Estimated by a model fitted to DFT

| Formula | Functional | Remark | Work of separation [J/m²] |
|---|---|---|---|
| Au(001)/PdSi(111) interface | ML-r2SCAN+rVV10 | this method has passed no lab check, and failed one on pairs that react | 2.41 |